These calculated values have been blurred a little, so none is exact.

Going by approximate r²SCAN (VASP, on a learned potential's structure, cutoff ev: 450, mesh ang: 32), the E_seg per defect for the Cu Σ19(331) GB + C (interstitial, site 1) should be -0.87 eV.
In the case of the hydrogen interstitial at the interface between AlAs and the GaAs(001) substrate (2D concentration of 1.56×10¹⁴ atoms per cm²) (remark: a nearly equal site gives another shift), the E_seg (relative to bulk AlAs) from approximate HSE06 is 0.1 eV.
[approximate r²SCAN with HSE06 band edges] The p-SBH for crystalline Cr3Ir on amorphous HfO2 (remark: a learned potential made the glass; doubtful) is 3.74 eV.
System: Mn_i migration in polar orthorhombic hafnium oxide (charge state +3, unpaired electrons: 4) (remark: r2SCAN's barrier changed by +0.44 eV from the smaller supercell to the larger, so it may not be converged in the cell's size); functional: approximate r2SCAN; upper bound on the migration barrier in the (0 1 0) plane: about 2.36 eV.
Q: What is the approximate r²SCAN+rVV10 with HSE06 band edges valence-band offset (bottom layer minus the top layer) for a vertical Bi2Se3/phosphorene heterostructure of monolayers (remark: unreliable, as it has next to no gap; this method failed a lab check: barrier for holes)? A: 1.0 eV.
Approximate r2SCAN puts the (+/−) charge transition level above the VBM for an interstitial hydrogen atom paired with a substitutional carbon impurity at the silicon site (H_i–C_Si) in low quartz (silica) at 4.22 eV.
As for the In0.25Al0.75As0.75Sb0.25/In0.3125Al0.4375Ga0.25As heterojunction on a (001) InP substrate, the valence-band offset (first layer minus the second layer) with approximate HSE06 + spin-orbit coupling comes out at about 0.15 eV.
When P42/mnm SnO2(101) on Pnnm FeP2(001) is treated with approximate r²SCAN+rVV10 with HSE06 band edges, the valence-band offset (film minus the substrate) is -3.30 eV.
In the case of I41/amd ZrSiO4(100) on P42/mnm TiO2(110), the conduction-band offset (film minus the substrate) from approximate r²SCAN+rVV10 with HSE06 band edges is about 0.9 eV.
For amorphous Al2O3 with a crystalline HfW overlayer, with 2 O/nm² at the interface (remark: a learned potential made the glass), the unrelaxed W_sep expected from approximate r2SCAN is 3.59 J/m².
The entry for I41/a CaZnF4(001) on Fm-3m Xe(111) records the approximate r²SCAN+rVV10 with HSE06 band edges valence-band offset (film minus the substrate) as about -2.2 eV.
Note that the approximate r2SCAN ΔEm ([0 1 0] direction) for Li_i migration in β-gallium oxide (charge state +1) is about 0.17 eV.
For MoS2 on Cu2WS4 (remark: this method failed a lab check: barrier for holes), the valence-band offset (bottom layer minus the top layer) at the approximate r²SCAN+rVV10 with HSE06 band edges level of theory is about -0.43 eV.
